{"formula": "(1-10)-oriented zinc metavanadate surface", "sg": "P-1", "xc": "an ML model of the study of adsorption in HSE06 (starting from r2SCAN's structures)", "OH adsorption energy (HSE06) [eV]": 2.3}
{"formula": "(111)-oriented Sc2Pd6Be surface", "sg": "Fm-3m", "xc": "an ML model of the study of adsorption in HSE06 (starting from r2SCAN's structures)", "H adsorption energy (HSE06) [eV]": -0.6}
{"formula": "(201)-oriented ScNi4As2 surface", "sg": "P4_2/mnm", "xc": "ML-RPBE", "RPBE adsorption energy of H [eV]": -0.6}
{"formula": "(11-1)-oriented MgNiSn2 surface", "sg": "P2_1/m", "xc": "an ML model of the study of adsorption in HSE06 (starting from r2SCAN's structures)", "H adsorption energy (HSE06) [eV]": -0.1}
{"formula": "(112)-oriented Fe4ZnB4 surface", "sg": "Immm", "xc": "ML-RPBE", "RPBE adsorption energy of S [eV]": -1.4}
{"formula": "CoP", "sg": "Cmme", "case": "(110) surface", "xc": "an ML model of the study of adsorption in HSE06 (starting from r2SCAN+rVV10's structures)", "H adsorption energy (HSE06) [eV]": -0.3}
{"formula": "(11-21)-oriented Mn2Cr4Ge3Bi6Te20 surface", "sg": "P-6m2", "xc": "an ML model of the study of adsorption in HSE06 (starting from r2SCAN's structures)", "Cl adsorption energy (HSE06) [eV]": -0.7}
{"formula": "(110)-oriented SrFe6 surface", "sg": "I4/mmm", "xc": "an ML model of the study of adsorption in HSE06 (starting from r2SCAN+rVV10's structures)", "CO adsorption energy (HSE06) [eV]": -2.2}
{"formula": "(210)-oriented CaNiSi surface", "sg": "Pnma", "xc": "ML-r²SCAN", "DFT-r2SCAN adsorption energy of atomic fluorine [eV]": -2.3}
{"formula": "(20-21)-oriented TiZr2C3 surface", "sg": "P-3m1", "xc": "an ML model of the study of adsorption in HSE06+D4 (starting from r2SCAN's structures)", "E_ads(O) from HSE06+D4 [eV]": -0.5}
{"formula": "Ru", "sg": "Fm-3m", "case": "(311) surface", "xc": "ML-RPBE", "RPBE adsorption energy of H [eV]": -0.4}
{"formula": "TlV3Te6", "sg": "Cm", "case": "(001) surface", "xc": "ML-r²SCAN", "r2SCAN E_ad(OH) [eV]": 0.6}
{"formula": "(110)-oriented zinc sulphide surface", "sg": "F-43m", "xc": "an ML model of the study of adsorption in HSE06 (starting from r2SCAN's structures)", "S adsorption energy (HSE06) [eV]": 1.1}
{"formula": "Ta6MnIn", "sg": "Pm-3", "case": "(321) surface", "xc": "ML-RPBE", "RPBE adsorption energy of N [eV]": -2.4}
{"formula": "ScHf7Os8", "sg": "P4/mmm", "case": "(111) surface", "xc": "ML-RPBE", "RPBE adsorption energy of N [eV]": -1.5}
{"formula": "(001)-oriented B4AsP3 surface", "sg": "I-42m", "xc": "an ML model of the study of adsorption in HSE06+D4 (starting from r2SCAN+rVV10's structures)", "E_ads(S) from HSE06+D4 [eV]": -1.7}